Estimated by a model fitted to DFT

When Be on Hf's site next to La on Hf's site in HfO2 in Pca21 is calculated with estimated HSE06 (remark: shallow levels aren't counted), the transition level above valence band (-1/-3) is 1.97 eV.
When the iron-cadmium pair (Fe_Ga–Cd_Ga) in InGaZnO4 (IGZO) in #10 (ordered alloy structure) is calculated with ML-predicted HSE06, the binding energy (positive if they attract) (Cd_Ga(0) + Fe_Ga(0) → Cd_Ga–Fe_Ga(0)) is 0.36 eV.
We ran surrogate HSE06 on Zn on Ge's site next to interstitial Fe in diamond-cubic Ge in Fd-3m and found that its binding energy (positive if they attract) (Zn_Ge(-2) + Fe_i(+1) → Zn_Ge–Fe_i(-1)) is 0.82 eV.
When Ge on Zr's site next to interstitial Fe in monoclinic ZrO2 in P21/c is calculated with ML-predicted HSE06 (remark: shallow levels aren't counted), the transition level above valence band (+2/+1) is 2.39 eV.
When diffusion of interstitial vanadium in rutile germania in #136 (+2 charge state) is calculated with ML-estimated r²SCAN, the migration barrier is 1.44 eV.
We ran ML-HSE06 on the potassium-molybdenum pair (K_i–Mo_Sc) in C-type scandia and found that its binding energy (positive if they attract) (Mo_Sc(+2) + K_i(+1) → Mo_Sc–K_i(+3)) is -0.32 eV.
When diffusion of interstitial palladium in zinc-blende cadmium telluride in #216 (neutral) is calculated with estimated r²SCAN, the migration barrier is 0.48 eV.
We ran ML-predicted HSE06 on V_C-mediated Li_C diffusion in diamond-cubic carbon in #227 (+1 charge state) and found that its migration barrier is 6.69 eV.
We ran ML-predicted HSE06 on the chlorine-aluminum pair (Cl_C–Al_C) in zinc-blende silicon carbide and found that its binding energy (positive if they attract) (Al_C(-1) + Cl_C(+1) → Al_C–Cl_C(0)) is 0.79 eV.
We ran ML-HSE06 on the tellurium-silver pair (Te_Si–Ag_Si) in diamond cubic silicon and found that its binding energy (positive if they attract) (Ag_Si(-1) + Te_Si(0) → Ag_Si–Te_Si(-1)) is 2.16 eV.
We ran surrogate HSE06 on the chlorine-beryllium pair (Cl_Se–Be_W) in 2H-tungsten diselenide (remark: shallow levels aren't counted) and found that its transition level above valence band (-2/-3) is 1.31 eV.
When Nb on Ga's site next to Zn on Ga's site in zinc-blende GaAs in F-43m is calculated with ML-HSE06, the binding energy (positive if they attract) (Fermi level at the valence band's top) is 0.57 eV.
We ran ML-HSE06 on S on O's site next to Ti on In's site in bixbyite In2O3 in Ia-3 and found that its binding energy (positive if they attract) (S_O(+6) + Ti_In(+1) → S_O–Ti_In(+7)) is -0.92 eV.
We ran ML-estimated HSE06 on the copper-nickel pair (Cu_i–Ni_Ga) in beta-gallium(III) oxide in #12 (remark: shallow levels aren't counted) and found that its transition level below conduction band (+3/+2) is 4 eV.
When diffusion of interstitial silicon in zinc-blende ZnTe in #216 (+4 charge state) is calculated with ML-predicted r²SCAN, the migration barrier is 1.25 eV.
We ran ML-r²SCAN on V_Si-mediated O_Si diffusion in fluorite-type cobalt disilicide in #225 and found that its migration barrier is 1.88 eV.